Crystal & Symmetry & Case & Method & Formation energy [eV] \\
\hline
orthorhombic Rb$_2$PbTe$_2$ & Cmc2$_1$, No. 36 & neutral Rb monovacancy ($\mathrm{V_{Rb}}$), Rb-rich regime & ML-r2SCAN+rVV10 & 2.81 \\
orthorhombic LaS$_2$ (lanthanum disulphide) & Pnma, No. 62 & neutral S monovacancy ($\mathrm{V_{S}}$), S-rich regime & ML-r2SCAN+rVV10 & 1.00 \\
monoclinic BaSr$_2$Mg$_3$Ga$_3$ & Pm, No. 6 & neutral Ga monovacancy ($\mathrm{V_{Ga}}$), Ga-rich regime & ML-r²SCAN & 1.14 \\
AlSe(SeH) & Pnma & neutral H vacancy, H-rich & ML-r²SCAN & 1.22 \\
cubic YH$_2$ (yttrium(II) hydride) & Fm$\bar{3}$m, No. 225 & neutral Y monovacancy ($\mathrm{V_{Y}}$), Y-rich regime & ML-r²SCAN & 3.50 \\
cubic AlIn$_6$BSb$_8$ & P$\bar{4}$3m, No. 215 & neutral Sb monovacancy ($\mathrm{V_{Sb}}$), Sb-rich regime & ML-r2SCAN+rVV10 & 2.55 \\
Pd4InAl & Pmn21 & neutral In vacancy, In-rich & ML-r²SCAN & 2.45 \\
cubic Be$_7$Ni$_7$B$_6$ & Im$\bar{3}$m, No. 229 & neutral Be monovacancy ($\mathrm{V_{Be}}$), Be-rich regime & ML-r²SCAN & 0.65 \\